Compound  Space group  Theory  Result
Y3AlIr2Pd2  P-4, No. 81  ML-r2SCAN  ΘD 243 K
MgCd4S5  R3m, No. 160  ML-r2SCAN+rVV10  width of the largest phonon bandgap 47 cm-1
K2HfPoO2  Cmcm, No. 63  ML-r2SCAN+rVV10  predicted minimum direct band gap with spin-orbit coupling 1.51 eV
ZrCoScIn  F-43m, No. 216  ML-r2SCAN  resistivity–mean free path product (ρλ) 26.4 ×10⁻¹⁶ Ω m²